Estimated by a model fitted to DFT

P4/mmm PdHg(101) on Pm-3m Ti3InN(100) was studied in estimated r²SCAN+rVV10, where its W_sep equals 2.49 J/m2.
Within estimated r²SCAN+rVV10, Amm2 BaTiO3(010) on R-3m Sr2NBr(10-14) is found to have a W_sep of 0.74 J/m2.
Within estimated r²SCAN+rVV10, Nb3Si2(100)/Ca2SiO4(100) (remark: this method failed a lab check: work of separation) is found to have a W_sep of 1.77 J/m2.
NbRh3(100)/TbMg(110) was studied in estimated r²SCAN+rVV10, where its W_sep equals 3.95 J/m2.
Within estimated r²SCAN+rVV10, BiSe2(10-1)/Cu2HgSiSe4(010) is found to have a W_sep of 0.47 J/m2.
KI(100)/BaWO4(001) was studied in estimated r²SCAN+rVV10, where its W_sep equals 0.3 J/m2.
Within estimated r²SCAN+rVV10, I-42d CuInTe2(110) on Immm RbO(011) is found to have a W_sep of 0.29 J/m2.
Within estimated r²SCAN+rVV10, P63/mmc LiNbO2(0001) on Cmce LaOS(110) is found to have a W_sep of 1.26 J/m2.
Within estimated r²SCAN+rVV10, Cu2CdSiSe4(010)/RuSi(100) is found to have a W_sep of 1.25 J/m2.
Rb2S(111)/SrCN2(01-12) was studied in estimated r²SCAN+rVV10, where its W_sep equals 0.27 J/m2.
Cmcm YSi(001) on P42/mnm TaO2(110) was studied in estimated r²SCAN+rVV10, where its W_sep equals 1.86 J/m2.
Within estimated r²SCAN+rVV10, PtAl(100)/Pb(110) is found to have a W_sep of 1.62 J/m2.